Estimates, from a fitted model

Columns: ML-estimated Debye temperature [kelvin]; ML-estimated T_m [K]
Nb₅AlBi₂: 279 1700
Cs₂Zn₃Se₄: 183 1300
cubic ZrTiMo (No. 229): 264 1900
LuTaTiVZr0.94Er0.06: 209 1600
Gd₉In₂Ag₁₃Sn₁₂: 223 1400
Nd₄Mg₂VAsO₁₃: 470 1800
Co₀.₉₇Fe₀.₀₃: 455 1700
cubic Co₂Sn₄O (No. 227): 276 1100
Ag₂CeSn₂: 199 1300
TbRhCu4: 312 1400
Pr₂CoSi₃: 381 1600
NbCoGe: 468 1800
Ga20Si4As: 288 570
ZrInGa₂: 359 1400
Sr₅Al₂Bi₆: 163 1200
BRe2: 439 2700